Estimated by a model fitted to DFT

ML-estimated HSE06 run on HfO2 (Pca21), Lu on Hf's site next to Y on Hf's site finished: binding energy (positive = bound) for Lu_Hf× + Y_Hf× ⇌ (Lu_Hf–Y_Hf)× = 0.72 eV